Predictions of a model fitted to DFT (not first-principles results).

With ML-r²SCAN, we obtain for BaNi3As2 [C2/m] a bulk modulus B0 of 84 GPa.

Calculations on CuGaSnSe4 [I-4] with ML-r²SCAN yield a bulk modulus B0 of 38.5 GPa.